According to ML-r²SCAN+rVV10, Pd3S (001) covered by tin dioxide (100) (remark: this method failed a lab check) has a work of separation W_sep of 1.2 J/m2.